Estimates, from a fitted model

For each compound: ML-estimated energy gap [electron-volts]; ML-estimated high-frequency permittivity
LiMnPS4 2.93 4.9
As2Sr2Zn 1.30 9
Mo2O9SrTe 3.14 4.6
Mg0.75Zn0.25F2 10.20 1.9
NaH5C2S 4.59 2.8
SGe0.03As0.97Cu3Se3 0.79 12
K5.4Cs0.6InTe4Cl 2.48 3.8
Cr3Dy3MgS10 1.35 7.6
Br3GdO9 5.09 3.5
Sb0.75Bi0.25SI 1.71 10
Ce1.9B0.1O3 2.66 4.2
Ba3O12Rb2Se4 4.80 2.9
GaAs0.15P0.85 2.12 9
Al0.7Fe0.3P3O9 3.94 2.5
Al2Ge2O9Pb2 3.84 3.7
Ca0.8Sr0.2SiTeO6 4.98 3.0
Sr0.25Ca0.75FBiS2 1.09 11
F6PdSr 2.94 2.7
Cr2O6Zn 1.34 5.4
hexagonal B2O12Rb3Ta3 (P-62m, No. 189) 4.20 3.7
GeIn2MnS7Tl2 2.32 6.0
Sn2SbS1.58Se0.42I3 1.55 9
Sr2MgCr0.92S0.08O6 1.68 4.8
AsH12C4Br 5.06 2.7
cubic Eu0.05Ba0.95Te (Fm-3m, No. 225) 2.84 5.4
Fe0.93Ni0.07TaO4 2.31 5.5
GdNaSe3Zn 2.64 6.0
K4Se2S11 2.25 4.4
Ba3S3ClO8 5.33 3.0
AgCuSnTe4Zn 0.70 11
AsBrCo3S4 1.46 7.7
CoO2Rb 1.40 3.9